Estimates for ideal, clean interfaces

Pm-3m ZrRh3(111) on P-3m1 TiTe2(0001) | ML-predicted r2SCAN+rVV10 | ideal work of separation (W_sep): 1.91 J/m^2
Fm-3m TiN(100) on P63/mmc SrCuAs(10-10) | ML-predicted r2SCAN+rVV10 (remark: this method failed a lab check: work of separation) | ideal work of separation (W_sep): 1.1 J/m^2
film of NbB(010) on VIr3(110) | ML-predicted r2SCAN+rVV10 | ideal work of separation (W_sep): 5.38 J/m^2
film of Y3Ge5(010) on Fe(110) | ML-predicted r2SCAN+rVV10 | ideal work of separation (W_sep): 2.91 J/m^2
film of HfIr3(111) on RuB2(100) | ML-predicted r2SCAN+rVV10 | ideal work of separation (W_sep): 4.75 J/m^2
film of Pd4S(100) on Ti3Al(0001) | ML-predicted r2SCAN+rVV10 | ideal work of separation (W_sep): 5.04 J/m^2
I41/amd Sn(110) on Im-3m Ta(111) | ML-predicted r2SCAN+rVV10 | ideal work of separation (W_sep): 3.42 J/m^2
film of TmIn3(100) on WC(10-10) | ML-predicted r2SCAN+rVV10 | ideal work of separation (W_sep): 3.1 J/m^2
film of HoHg(110) on fcc Co(110) | ML-predicted r2SCAN+rVV10 | ideal work of separation (W_sep): 3.05 J/m^2
film of BeTe(100) on monoclinic Al2O3(100) | ML-predicted r2SCAN+rVV10 | ideal work of separation (W_sep): 0.91 J/m^2
Ta(110)/diamond-structured C(001) | ML-predicted r2SCAN+rVV10 (remark: this method failed its lab check) | separation work: 4.45 J/m^2
film of Hf5Ge3(10-10) on Ac(100) | ML-predicted r2SCAN+rVV10 | ideal work of separation (W_sep): 2.4 J/m^2
film of WN(10-10) on AlInAs2(112) [zincblende (110)] | ML-predicted r2SCAN+rVV10 (remark: this method failed a lab check: work of separation) | ideal work of separation (W_sep): 0.66 J/m^2
film of Y3Ge5(011) on Cr3C2(100) | ML-predicted r2SCAN+rVV10 | ideal work of separation (W_sep): 3.2 J/m^2
Cmcm NiB(010) on P6/mmm TiB2(10-12) | ML-predicted r2SCAN+rVV10 | ideal work of separation (W_sep): 3.82 J/m^2
film of Cu2CdGeTe4(001) on HfPdSn(100) | ML-predicted r2SCAN+rVV10 | ideal work of separation (W_sep): 1.87 J/m^2
Fm-3m LiCl(100) on Pnma SrHfO3(010) | ML-predicted r2SCAN+rVV10 | ideal work of separation (W_sep): 0.74 J/m^2
film of Mo(110) on SiO2(001) (P4_12_12) | ML-predicted r2SCAN+rVV10 (remark: this method failed a lab check: work of separation) | ideal work of separation (W_sep): 2.18 J/m^2
Pnma NaMgF3(001) on P-43m Cu3VSe4(110) | ML-predicted r2SCAN+rVV10 | ideal work of separation (W_sep): 0.64 J/m^2
film of BaSnO3(110) on LaLuO3(001) | ML-predicted r2SCAN+rVV10 | ideal work of separation (W_sep): 3.02 J/m^2
P4/nmm LaOF(100) on Pnnm FeAs2(101) | ML-predicted r2SCAN+rVV10 | ideal work of separation (W_sep): 0.87 J/m^2
film of Os(0001) on MoP(10-10) | ML-predicted r2SCAN+rVV10 | ideal work of separation (W_sep): 3.96 J/m^2
film of MgSiAs2(100) on K3Sb(0001) | ML-predicted r2SCAN+rVV10 | ideal work of separation (W_sep): 1.13 J/m^2
film of GaP(110) on CrSi2(10-10) | ML-predicted r2SCAN+rVV10 | ideal work of separation (W_sep): 1.83 J/m^2